{"formula": "In₆O₁₂Te", "sg": "R3̄, no. 148", "case": "point defect Sn_In, in the growth limit that most favours this defect", "xc": "ML-r2SCAN with HSE06 band edges", "remark": "further charges may be stable", "ΔEf(q = 0) with the Fermi energy at the VBM [eV]": 0.4}
{"formula": "MgZnC2N4", "sg": "P63/mmc", "case": "Li on Zn's site, in the growth that favours it most", "xc": "ML-r2SCAN with HSE06 band edges", "remark": "further charges may be stable", "ΔEf(q = 0) with the Fermi energy at the VBM [eV]": 1.9}
{"formula": "CuGa3As2Te2", "sg": "P-4m2", "case": "V on Ga's site, in the growth that favours it most", "xc": "ML-r2SCAN+rVV10 with HSE06 band edges", "remark": "further charges may be stable", "ΔEf(q = 0) with the Fermi energy at the VBM [eV]": 1.1}
{"formula": "ZnGa4As4S", "sg": "R3m", "case": "Si on Ga's site, in the growth that favours it most", "xc": "ML-r2SCAN with HSE06 band edges", "remark": "further charges may be stable", "ΔEf(q = 0) with the Fermi energy at the VBM [eV]": 0.9}